Q: What does ML-r2SCAN+rVV10 give for the SiO₂(110) [I4̄2d]/SbI₃(0001) interface (remark: this method failed a lab check)?
A: The ideal work of separation (W_sep) is 0.58 J/m².

Q: What does ML-r2SCAN+rVV10 give for the Ca₂Sn(001)/Cu₂CdGeTe₄(001) interface (remark: this method failed a lab check)?
A: The ideal work of separation (W_sep) is 1.30 J/m².

Q: What does ML-r2SCAN+rVV10 give for the TaO₂(100)/tetragonal BaTiO₃(100) interface (remark: this method failed a lab check)?
A: The ideal work of separation (W_sep) is 1.59 J/m².

Q: What does ML-r2SCAN+rVV10 give for the KPrS₂(0001)/CdCN₂(011̄2) interface (remark: this method failed a lab check)?
A: The ideal work of separation (W_sep) is 0.25 J/m².

Task: estimate the ML-r2SCAN+rVV10 result for I4/mmm Bi2O2Se(103) on I-42d CuGaS2(110), fit 2 (remark: this method failed a lab check).
Answer: ideal work of separation (W_sep) 0.68 J/m²

Task: estimate the ML-r2SCAN+rVV10 result for the Cu(110)/MoSe₂(0001) interface (remark: this method failed a lab check).
Answer: ideal work of separation (W_sep) 1.00 J/m²

Task: estimate the ML-r2SCAN+rVV10 result for the NbSi₂(101̄1)/SrSb₂O₆(101̄2) interface (remark: this method failed a lab check).
Answer: ideal work of separation (W_sep) 2.06 J/m²

Task: estimate the ML-r2SCAN+rVV10 result for the PtS₂(0001)/YBO₃(100) interface (remark: this method failed a lab check).
Answer: ideal work of separation (W_sep) 0.44 J/m²

Task: estimate the ML-r2SCAN+rVV10 result for the NbO₂(100)/δ-NbN(100) interface (remark: this method failed a lab check).
Answer: ideal work of separation (W_sep) 1.40 J/m²

Q: What does ML-r2SCAN+rVV10 give for the VP(101̄0)/InSe(0001) [P6₃/mmc] interface (remark: this method failed a lab check)?
A: The ideal work of separation (W_sep) is 0.27 J/m².

Task: estimate the ML-r2SCAN+rVV10 result for the SrSe(100)/TlInSe₂(100) interface (remark: this method failed a lab check).
Answer: ideal work of separation (W_sep) 0.35 J/m²

Task: estimate the ML-r2SCAN+rVV10 result for the NbIr(100)/AlGaN₂(010) [wurtzite (10-10)] interface, lattice match 3 (remark: this method failed a lab check).
Answer: ideal work of separation (W_sep) 3.25 J/m²

Q: What does ML-r2SCAN+rVV10 give for P63/mmc BaAgSb(10-10) on P41212 SiO2(100) (remark: this method failed a lab check)?
A: The ideal work of separation (W_sep) is 1.78 J/m².

Task: estimate the ML-r2SCAN+rVV10 result for the CaS(100)/La₂Si₂O₇(001) interface (remark: this method failed a lab check).
Answer: ideal work of separation (W_sep) 0.81 J/m²

Task: estimate the ML-r2SCAN+rVV10 result for the CoGa(110)/SiO₂(100) [I4̄2d] interface (remark: this method failed a lab check).
Answer: ideal work of separation (W_sep) 1.77 J/m²

Q: What does ML-r2SCAN+rVV10 give for the Bi₂GeTe₄(0001)/IrAs₃(100) interface (remark: this method failed a lab check)?
A: The ideal work of separation (W_sep) is 0.57 J/m².

Q: What does ML-r2SCAN+rVV10 give for the TiW(111) [bcc (111)]/Li₃P(0001) interface (remark: this method failed a lab check)?
A: The ideal work of separation (W_sep) is 2.24 J/m².

Q: What does ML-r2SCAN+rVV10 give for the MgV₂O₆(001)/AgCu₂PS₄(010) interface (remark: this method failed a lab check)?
A: The ideal work of separation (W_sep) is 0.40 J/m².

Q: What does ML-r2SCAN+rVV10 give for the Ca₂SnO₄(010)/Bi₄O₇(110) interface (remark: this method failed a lab check)?
A: The ideal work of separation (W_sep) is 1.19 J/m².

Task: estimate the ML-r2SCAN+rVV10 result for the NdSb(100)/Si(100) interface (remark: this method failed a lab check).
Answer: ideal work of separation (W_sep) 1.33 J/m²

Q: What does ML-r2SCAN+rVV10 give for the MnSe(100)/SrTe(100) interface (remark: this method failed a lab check)?
A: The ideal work of separation (W_sep) is 0.56 J/m².

Q: What does ML-r2SCAN+rVV10 give for the HoHg(110)/RuGa₂(010) interface (remark: this method failed a lab check)?
A: The ideal work of separation (W_sep) is 2.90 J/m².

Q: What does ML-r2SCAN+rVV10 give for the KDyS₂(101̄4)/RbTmO₂(101̄4) interface (remark: this method failed a lab check)?
A: The ideal work of separation (W_sep) is 0.82 J/m².

Task: estimate the ML-r2SCAN+rVV10 result for the Sn(110)/Sr₂Ru₃O₁₀(100) interface (remark: this method failed a lab check).
Answer: ideal work of separation (W_sep) 1.74 J/m²